In0.625Ga0.375As/In0.3125Ga0.6875As on InAs0.375P0.625(001) by ML-HSE06 + spin-orbit coupling (remark: this method failed a lab check) -> valence-band edge of In0.625Ga0.375As above that of In0.3125Ga0.6875As -0.11 eV
Cs4NdTi14N17 (space group C2/c, no. 15) by ML-PBEsol -> incompressibility 111 GPa
Mg2HgCdSe4 (210) surface (space group Pmn21, no. 31) by ML-r2SCAN -> E_surf 0.37 J m⁻²
Ag3Au4Al (101) surface (space group I4/mmm, no. 139) by ML-r2SCAN -> work function φ 4.65 eV
LaTl2Br5 (100) surface (space group Pnma, no. 62) by ML-r2SCAN -> E_surf 0.14 J m⁻²
Ra2TeF2 (103) surface (space group I4/mmm, no. 139) by ML-r2SCAN -> VBM depth below vacuum 3.39 eV
Hf3Si2/zinc sulfide (110) interface by ML-r2SCAN -> areal energy density of the interface 0.35 J m⁻²
palladium monotelluride/6H-SiC(000-1) interface by ML-r2SCAN with HSE06 band edges (remark: this method failed a lab check) -> Φ_Bn 1.41 eV
Rb2PdI2Br4 (space group I4/mmm) by ML-HSE06 -> estimated electronic band gap 0.89 eV
Rb2La(SeO4)F3 (space group P1) by ML-r2SCAN+U -> hole mass 13.1 mₑ
KAs3O8 (space group C2/c, no. 15) by ML-r2SCAN -> total (electronic + ionic) dielectric constant 8.8
SnSc3NOF12 (space group R3m, no. 160) by ML-HSE06 -> estimated electronic band gap 3.92 eV